Surrogate-model predictions

cubic CaF₂(110) on top of orthorhombic KAuO₂(001) by ML-r²SCAN+rVV10 => work of separation W_sep 0.25 J m⁻²
cubic Si(111) on top of cubic LiH(100) by ML-r²SCAN+rVV10 => work of separation W_sep 0.89 J m⁻²
orthorhombic MoGe₂(001) on top of tetragonal MgSb₂O₆(100) by ML-r²SCAN+rVV10 (remark: this method failed a lab check: work of separation) => work of separation W_sep 2.22 J m⁻²
P63/mcm Sc5Si3(10-10) on Pm-3m BaMoO3(100) by ML-r²SCAN+rVV10 => work of separation W_sep 3.26 J m⁻²
cubic BaSnO₃(100) on top of cubic CuBr(100) by ML-r²SCAN+rVV10 => work of separation W_sep 0.86 J m⁻²
cubic Pt(110) on top of tetragonal BaTiO₃(110) by ML-r²SCAN+rVV10 (remark: this method failed a lab check: work of separation) => work of separation W_sep 1.64 J m⁻²
hexagonal Ti(0001) on top of trigonal Mg₄Nb₂O₉(0001) by ML-r²SCAN+rVV10 (remark: this method failed a lab check: work of separation) => work of separation W_sep 2.79 J m⁻²
cubic YPt₃(110) on top of cubic RbF(100) by ML-r²SCAN+rVV10 (remark: this method failed a lab check: work of separation) => work of separation W_sep 0.94 J m⁻²
hexagonal Er(0001) on top of cubic LiCl(100) by ML-r²SCAN+rVV10 (remark: this method failed a lab check: work of separation) => work of separation W_sep 0.5 J m⁻²
cubic ZrIr₃(111) on top of tetragonal LaOCl(001) by ML-r²SCAN+rVV10 (remark: this method failed a lab check: work of separation) => work of separation W_sep 0.76 J m⁻²
hexagonal VP(101̄0) on top of tetragonal BaHCl(101) by ML-r²SCAN+rVV10 (remark: this method failed a lab check: work of separation) => work of separation W_sep 0.49 J m⁻²
lithiophosphate-structured Li₃PO₄(110)/Pt(111) interface by ML-r²SCAN+rVV10 (remark: this method failed a lab check: a work of adhesion's change between two substrates) => work of separation W_sep 0.69 J m⁻²